A fitted model's guesses.

With ML-r²SCAN+rVV10, we obtain for CoAl(110) on MgTiO3(0001) (ilmenite structure) (remark: this method failed a lab check) a work of separation of 0.83 J/m².
With ML-r²SCAN+rVV10, we obtain for Ru(0001) bonded to B-terminated ZrB2(0001) (remark: this method failed a lab check) a work of separation of 5.66 J/m².
Calculations on Cu(111) bonded to anatase-type TiO2(001) with ML-r²SCAN+rVV10 (remark: this method failed a lab check) yield a work of separation of 1.03 J/m².
Calculations on Ga(010) bonded to CaCO3(10−14) with ML-r²SCAN+rVV10 (remark: this method failed a lab check) yield a work of separation of 0.45 J/m².
With ML-r²SCAN+rVV10, we obtain for Pt(001) bonded to Pd2Si(0001) (remark: this method failed a lab check) a work of separation of 3.79 J/m².
With ML-r²SCAN+rVV10, we obtain for Y(0001) bonded to Zr-terminated SrZrO3(010) (remark: this method failed a lab check) a work of separation of 2.00 J/m².
With ML-r²SCAN+rVV10, we obtain for Fe(110) bonded to Si-terminated RuSi(111) (remark: this method failed a lab check) a work of separation of 3.88 J/m².
Calculations on NiAl(110) on SnO(001) (litharge structure) with ML-r²SCAN+rVV10 (remark: this method failed a lab check) yield a work of separation of 1.02 J/m².